Surrogate-model predictions

monoclinic ZrO2 (space group P21/c), Sc on Zr's site next to a vacancy of Zr / ML-hybrid DFT (HSE06) (remark: shallow levels aren't counted) / (3-/5-) defect level above the top of the valence band: 2.26 eV
zinc-blende GaAs, Na substitutional on Ga neighboring antisite Ga on the As sublattice / ML-hybrid DFT (HSE06) (remark: shallow levels aren't counted) / (2+/1+) defect level below the bottom of the conduction band: 1.29 eV
diamond cubic Si (space group Fd-3m), interstitial Si neighboring a substitutional C impurity / estimated hybrid DFT (HSE06) / binding energy for neutral defects (positive means attraction): 1.39 eV
zinc-blende Si0.5Ge0.5 (space group F-43m), Cu at an interstitial site neighboring a Be substitutional on Ge, long-range-ordered alloy / ML-hybrid DFT (HSE06) / binding energy for neutral defects (positive means attraction): 2.11 eV
α-Al2O3, O vacancy defect neighboring a B substitutional on Al / estimated hybrid DFT (HSE06) / binding energy for (B_{Al}-Vac_{O})^{4-} formed from B_{Al}^{2-} + Vac_{O}^{2-} (positive means attraction): 1.09 eV
w-AlN, O at an interstitial site neighboring a K substitutional on Al / ML-hybrid DFT (HSE06) / binding energy for EF at the VBM (positive means attraction): 1.15 eV
3C-SiC (space group F-43m), migration of the Ni interstitial, +2 charge state / ML-predicted DFT (r2SCAN) / migration barrier: 2.75 eV
La2O3 (space group P-3m1), Nb migration by the interstitial mechanism, hexagonal, charge +4 / ML-predicted hybrid DFT (HSE06) / migration barrier: 1.77 eV
cubic BAs (space group F-43m), Zn on B's site next to interstitial Mn / surrogate hybrid DFT (HSE06) / binding energy for (Zn_{B}-Mn_{i})^{0} formed from Zn_{B}^{1-} + Mn_{i}^{1+} (positive means attraction): 0.89 eV
ferroelectric orthorhombic HfO2, In substitutional on Hf neighboring a C substitutional on O / ML-estimated hybrid DFT (HSE06) (remark: shallow levels aren't counted) / (3+/1+) defect level above the top of the valence band: 3.11 eV
zinc-blende ZnSe (space group F-43m), Mn at an interstitial site neighboring Co at an interstitial site / ML-hybrid DFT (HSE06) / binding energy for EF at midgap (positive means attraction): -0.01 eV
wurtzite BeO (space group P63mc), Cu at an interstitial site neighboring a Lu substitutional on Be / ML-predicted hybrid DFT (HSE06) / binding energy for (Lu_{Be}-Cu_{i})^{0} formed from Lu_{Be}^{1+} + Cu_{i}^{1-} (positive means attraction): 2.39 eV
alpha-GaN, Co at an interstitial site neighboring a Si substitutional on Ga / estimated hybrid DFT (HSE06) / binding energy for EF at the CBM (positive means attraction): -0.5 eV
h-BN (space group P63/mmc), Mg substitutional on B neighboring a C substitutional on B / ML-estimated hybrid DFT (HSE06) (remark: shallow levels aren't counted) / (0/1-) defect level above the top of the valence band: 4.92 eV
zinc-blende ZnS (space group F-43m), migration of the Be_{Zn}–Vac_{Zn} pair, -2 charge state / ML-hybrid DFT (HSE06) / migration barrier: 1.55 eV
ordered Hf0.5Zr0.5O2 (space group Pc), In substitutional on Zr neighboring a Ga substitutional on Hf, long-range-ordered alloy / ML-hybrid DFT (HSE06) / binding energy for Fermi level at the host's own trapped hole's level (positive means attraction): 0.68 eV
alpha-quartz SiO2 (space group P3221), S substitutional on O neighboring an As substitutional on O / ML-hybrid DFT (HSE06) / binding energy for (As_{O}-S_{O})^{0} formed from As_{O}^{0} + S_{O}^{0} (positive means attraction): 0.67 eV
beta-Ga2O3, F at an interstitial site neighboring a Se substitutional on O / ML-hybrid DFT (HSE06) (remark: shallow levels aren't counted) / (4+/3+) defect level above the top of the valence band: 0.24 eV
Cu2O (space group Pn-3m), Zr substitutional on Cu neighboring a Ta substitutional on Cu / ML-predicted hybrid DFT (HSE06) / binding energy for (Ta_{Cu}-Zr_{Cu})^{2+} formed from Ta_{Cu}^{1+} + Zr_{Cu}^{1+} (positive means attraction): -0.02 eV
α-Ge, substitutional Te impurity neighboring a substitutional Ga impurity / surrogate hybrid DFT (HSE06) / binding energy for (Ga_{Ge}-Te_{Ge})^{1+} formed from Ga_{Ge}^{1-} + Te_{Ge}^{2+} (positive means attraction): 0.83 eV
C (space group Fd-3m), substitutional Si impurity neighboring a substitutional N impurity / ML-estimated hybrid DFT (HSE06) / binding energy for neutral defects (positive means attraction): 1 eV
C-type Y2O3, Mn at an interstitial site neighboring F at an interstitial site / surrogate hybrid DFT (HSE06) (remark: shallow levels aren't counted) / (0/1-) defect level above the top of the valence band: 3.96 eV
anatase TiO2 (space group I41/amd), O vacancy defect neighboring a C substitutional on O / ML-predicted hybrid DFT (HSE06) (remark: shallow levels aren't counted) / (6+/3+) defect level above the top of the valence band: 2.97 eV
bixbyite In2O3 (space group Ia-3), N substitutional on O neighboring a B substitutional on In / estimated hybrid DFT (HSE06) / binding energy for Fermi level at the host's own trapped hole's level (positive means attraction): 1.78 eV